HfDyF7 (P-3c1), (0001) facet; ML-r2SCAN+U+rVV10 (remark: 4f levels left out); valence band maximum below the vacuum level: 10.27 eV
RuC3O3Br2 (P1); ML-DFT-HSE06; ion-clamped dielectric constant: 3.12
PtBi8Si7O28 (P1); ML-DFT-r2SCAN; valence-band hole effective mass: 5.9 m_0
RhB (rhodium monoboride) (Pnma); ML-r2SCAN, quasi-harmonic to first order; average linear CTE at 300 K (r2SCAN): 7.3 10⁻⁶/K